ML-r2SCAN+U predicts that trigonal CoRuAsO6 (P-31c, no. 163) has a shear modulus G of 76 GPa.

ML-r2SCAN+rVV10 predicts that rhombohedral Hf5Ag2Sn4Te6S2 (R3m, no. 160) has a shear modulus G of 27 GPa.

ML-GGA-PBEsol gives orthorhombic Ce4CuSe3 (Cmmm, no. 65) a shear modulus G of 30 GPa.

ML-r²SCAN predicts that tetragonal NiIrGe4 (P4/mmm, no. 123) has a shear modulus G of 36 GPa.

ML-r2SCAN+U gives orthorhombic PtAu2MoO6 (Pbca, no. 61) a shear modulus G of 22 GPa.

ML-r²SCAN gives orthorhombic YPd4Sn2 (Pnma, no. 62) a shear modulus G of 30 GPa.

ML-r²SCAN predicts that triclinic La2B4O9 (P-1, no. 2) has a shear modulus G of 80 GPa.

ML-r²SCAN predicts that triclinic Sn3GeO5 (P-1, no. 2) has a shear modulus G of 23 GPa.

ML-r²SCAN predicts that rhombohedral Y32Cu3Pd21Au8 (R3, no. 146) has a shear modulus G of 27 GPa.

ML-r²SCAN gives monoclinic Ta2Si3As (P21/m, no. 11) a shear modulus G of 128 GPa.

ML-r²SCAN gives monoclinic Zr2IrIn (P21/m, no. 11) a shear modulus G of 49 GPa.

ML-r2SCAN+rVV10 gives orthorhombic Cs2InSb2 (Pnma, no. 62) a shear modulus G of 7 GPa.